Approximate values from a learned model for known or invented materials (not simulated directly).

ML-r2SCAN+rVV10 run on KYTeSe (I-4m2) finished: estimated smallest valence-to-conduction band separation at the same k-point = 2.10 eV
ML-DFT-HSE06 run on SrPdSc2O6 (P63/mcm) finished: estimated smallest valence-to-conduction band separation at the same k-point = 3.71 eV
ML-r2SCAN+rVV10 run on GeH2Cl2 (C2/m) finished: estimated smallest valence-to-conduction band separation at the same k-point = 3.81 eV
ML-r2SCAN+U+rVV10 run on K₂LiCrBr₆ (potassium lithium chromium bromide) (P-3m1) finished: estimated smallest valence-to-conduction band separation at the same k-point = 2.19 eV
ML-r2SCAN+rVV10 run on Sn₂PbSeN₄O₁₂ (Pmn2₁) finished: estimated smallest valence-to-conduction band separation at the same k-point = 3.15 eV
ML-r2SCAN+rVV10 run on C10H14BrN3O2 (Cc) finished: estimated smallest valence-to-conduction band separation at the same k-point = 2.75 eV
ML-DFT-HSE06 run on TlNbO3 (P4mm) finished: estimated smallest valence-to-conduction band separation at the same k-point = 3.53 eV
ML-DFT-HSE06 run on HoLiS₂ (holmium lithium sulfide) (P2₁2₁2₁) (remark: 4f levels left out) finished: estimated smallest valence-to-conduction band separation at the same k-point = 3.25 eV
ML-DFT-r2SCAN run on Co2SeON2 (P63mc) finished: estimated smallest valence-to-conduction band separation at the same k-point = 0.65 eV
ML-r2SCAN+rVV10 run on C3H3O3F4 (C2/c) finished: estimated smallest valence-to-conduction band separation at the same k-point = 5.30 eV
ML-DFT-r2SCAN run on Br₂SbN (R-3m) finished: estimated smallest valence-to-conduction band separation at the same k-point = 1.93 eV
ML-DFT-r2SCAN run on Hf₃BN₅ (R-3c) finished: estimated smallest valence-to-conduction band separation at the same k-point = 1.80 eV
ML-r2SCAN+rVV10 run on Cu₃Zn(OH)₆Br₂ (P-3m1) finished: estimated smallest valence-to-conduction band separation at the same k-point = 1.24 eV
ML-DFT-r2SCAN run on TiRuO₄ (titanium ruthenium oxide) (I4₁md) finished: estimated smallest valence-to-conduction band separation at the same k-point = 0.40 eV
ML-DFT-r2SCAN run on NaP₇ (sodium phosphide) (I4₁/acd) finished: estimated smallest valence-to-conduction band separation at the same k-point = 2.06 eV
ML-DFT-r2SCAN run on Al₆AgTe₃P₂At₃ (Pm) finished: estimated smallest valence-to-conduction band separation at the same k-point = 1.30 eV